Surrogate-model predictions

Pm-3m NbO(100) on Pm-3m CsPbBr3(100); estimated r2SCAN+rVV10 (remark: this method failed a lab check: work of separation); ideal work of separation: 1.1 J m⁻²
Pd3B(001) (Pnma) grown on RbAgO(110) (I4/mmm); estimated r2SCAN+rVV10 (remark: this method failed a lab check: work of separation); ideal work of separation: 0.9 J m⁻²
K(110) on a MgCO3(10−14) substrate; estimated r2SCAN+rVV10 (remark: this method failed a lab check: a work of adhesion's change between two substrates); ideal work of separation: 0.5 J m⁻²
Immm K2PtS2(011) on R-3m GaGeTe(0001); estimated r2SCAN+rVV10; ideal work of separation: 0.3 J m⁻²
P63/mmc Ti2GaN(0001) on P21/c Bi2O3(010); estimated r2SCAN+rVV10 (remark: this method failed a lab check: work of separation); ideal work of separation: 2.2 J m⁻²
Ag(001) on RuO2(100) (rutile structure); estimated r2SCAN+rVV10 (remark: this method has passed no lab check, and failed one on pairs that react); ideal work of separation: 1.3 J m⁻²
Pnma Ru2Si(001) on Fd-3m ZnGa2O4(111); estimated r2SCAN+rVV10 (remark: this method failed a lab check: work of separation); ideal work of separation: 2.5 J m⁻²
P-6m2 ZrTe(10-10) on Im-3m Fe(100); estimated r2SCAN+rVV10; ideal work of separation: 1.6 J m⁻²
R-3c GaF3(01-12) on Pnma BaI2(101); estimated r2SCAN+rVV10; ideal work of separation: 0.6 J m⁻²
BaMg2Sb2(10-11) (P-3m1) grown on SiO2(101) (I-42d); estimated r2SCAN+rVV10; ideal work of separation: 1.6 J m⁻²
Al(110) (Fm-3m) grown on Ti4O5(100) (I4/m); estimated r2SCAN+rVV10; ideal work of separation: 1.8 J m⁻²
P6/mmm LaCu2(10-10) on P42/mnm MgF2(100); estimated r2SCAN+rVV10 (remark: this method failed a lab check: work of separation); ideal work of separation: 0.5 J m⁻²